GeP [C2/m], Cu_i defect | an ML model of the study of a defect (r²SCAN+rVV10, against HSE06's band edges) (remark: further charges may be stable) | defect's formation energy in mid-gap, under the growth that favours it 1.19 eV
In2Se3 [C2/m], Ce_In defect | ML-DFT-HSE06 (remark: further charges may be stable) | transition level above valence band (+1/0) 0.43 eV
PbZr0.5Ti0.5O3–PbSnO3 heterointerface, (001) orientation, at the in-plane lattice constant of SrHfO3 | an ML model of a dielectric-dependent hybrid+SOC (remark: this method failed a lab check) | hole barrier from the first layer into the second 0.36 eV
PdAg2Au [P4/mmm] | ML-DFT-r2SCAN | plasma frequency 6.97 eV
CsPu2Cl7 [Cmmm] | ML-r²SCAN+U | formation energy -2.42 eV/atom
germanium-selenium glass (35 at.% Ge and 65 at.% Se) | ML-r²SCAN+D3 (remark: a learned potential made the glass) | formation energy -0.18 eV/atom
K2AgVS4 [P21] | ML-r²SCAN and r²SCAN+rVV10 | electronic permittivity 4.79
Al-Bi-Hf-O glass (cation ratio Al:Bi:Hf = 47:27:26) | ML-DFT-r2SCAN (remark: a learned potential made the glass) | static dielectric constant 16.3
YZn12/In2AsP (001) interface | ML-DFT-r2SCAN | interface energy 0.50 J/m²
Ca2Ir2GeSi [P4mm], neutral Ge vacancy, Ge-rich | ML-DFT-r2SCAN | formation energy 3.21 eV
Co2MoAl [P4/mmm], (100) face | ML-DFT-r2SCAN | surface energy 2.78 J/m2
MgCuAg14 [Amm2], (011) face | ML-RPBE | adsorption energy of O by RPBE 0.93 eV
PaP [P63/mmc] | ML-DFT-r2SCAN | shear modulus 65 GPa
film of TiO2 (100) [P42/mnm] on LaCuO2 (01-12) | ML-r²SCAN+rVV10 with HSE06 band edges | valence offset (film less substrate) -1.44 eV
La7BiO12 [Pa-3], Tm_La defect | ML-r²SCAN with HSE06 band edges (remark: further charges may be stable; 4f levels left out) | transition level above valence band (+1/0) 0.57 eV
MgSc2O4 [Imma] | ML-r²SCAN+rVV10 | shear modulus 82 GPa